- a-Ti0.51Zr0.29Nb0.2O2.1: ML-r2SCAN+rVV10 (remark: a learned potential made the glass) Young's modulus 118 GPa
- a-P6Se94: ML-r2SCAN+rVV10 (remark: a learned potential made the glass) Young's modulus 12 GPa
- a-S17Sb52Se7Te24: ML-r2SCAN+rVV10 (remark: a learned potential made the glass) Young's modulus 23 GPa
- a-As18Ge10Se72: ML-r2SCAN+rVV10 (remark: a learned potential made the glass) Young's modulus 13 GPa
- amorphous Mo37La34Sr25Nb4 oxide: ML-r2SCAN+rVV10 (remark: a learned potential made the glass) Young's modulus 56 GPa
- a-As11Ge15Se53Te21: ML-r2SCAN+rVV10 (remark: a learned potential made the glass) Young's modulus 15 GPa
- a-B18H14N12Ta56 (density 2.032 g/cm³): ML-r2SCAN+rVV10 (remark: a learned potential made the glass) Young's modulus 216 GPa
- a-Si0.58Hf0.23Mg0.19O1.81: ML-r2SCAN+rVV10 (remark: a learned potential made the glass) Young's modulus 89 GPa